Rough figures, taken from calculations and perturbed at random.

If you need the hole barrier for an Au/Ga2AsSb(001) Schottky contact (remark: this method failed a lab check: a barrier's change between two contacts on one III–V crystal; this method failed a lab check: a barrier's change between two nitrides or other such compounds on Si or Ge), approximate r2SCAN with HSE06 band edges gives 0.5 eV.
Result for a nearest-neighbor Sn(Si)–Fe(i) pair in diamond cubic silicon (No. 227), approximate HSE06 level, binding energy (positive if they attract) (between neutral defects): 0.2 eV.
Based on approximate HSE06, the binding energy (positive if they attract) (between neutral defects) for a nearest-neighbor Ca(Ga)–F(i) pair in α-gallium(III) nitride (remark: Ca_Ga–F_i(0) can rearrange into a lower defect; Ca_Ga–F_i can rearrange into a lower defect; F_i can rearrange into a lower defect) is estimated at 1.2 eV.
For the work of separation for P6/mmm LaGa2(10-11) on P63/mmc PtSb(10-10), the approximate r2SCAN+rVV10 value is about 1.95 J/m².
For the segregation energy (from the interior of In0.5Ga0.5As) for Sb_As at the In0.5Al0.5As/In0.5Ga0.5As(001) interface (1.44×10¹⁴/cm²), the approximate HSE06 value is -0.04 eV.
Density functional theory with approximate r2SCAN puts the segregation energy (from the interior of Si) for nitrogen substituted for germanium or silicon at the interface of Ge grown on Si(110) (1.59×10¹⁴/cm²) (remark: another sort of site lies lower) at -0.12 eV.
For Sb for Si in plane 3 (site 4, with 4 Si as neighbours) at a contact of amorphous Ti0.50Si0.50 on Si, sample 15, the segregation energy from the bulk at the approximate r2SCAN (VASP, relaxed, k points: 4, spin orbit: False) level of theory is -0.72 eV.
If you need the migration barrier (in all three dimensions) for Cl(i) migration in zinc-blende gallium(III) phosphide (charge state +1), approximate r2SCAN gives 1.44 eV.
[approximate r2SCAN] The upper bound on the migration barrier (within the (0 1 0) plane) for K(i) migration in polar orthorhombic hafnium dioxide (charge state +1) is 1.7 eV.
Using approximate HSE06, we find that the binding energy (positive if they attract) (between neutral defects) for a nearest-neighbor Al(Si)–Te(Si) pair in diamond cubic silicon (No. 227) is about 2.33 eV.
The approximate r2SCAN functional places the segregation energy (from the interior of Ge) for Ge on (001)-oriented Si0.25Ge0.75 with B occupying Ge or Si lattice sites at the interface (1.59×10¹⁴/cm²) (remark: the alloy is an ordered stand-in) at 0.0 eV.
For the transition level above valence band (+4/+3) for a nearest-neighbor N(O)–Si(Hf) pair in baddeleyite-type hafnium dioxide (remark: N_O–Si_Hf(+4) has rearranged away from the named sites), the approximate PBE0 value is about 1.07 eV.
Evaluating the hole barrier for Sc5Sn3 on Ge(110) (remark: this method failed its lab check) with approximate r2SCAN with HSE06 band edges gives 0.4 eV.
The approximate r2SCAN with HSE06 band edges number for the electron barrier of a LaH2/β-Ga2O3(100) Schottky contact (remark: this method failed its lab check) is 0.2 eV.
